A fitted model's guesses for real and hypothetical materials (not calculations):

When Pt4Cu2In2B [Amm2] is calculated with ML-LDA, the shear modulus is 53 GPa.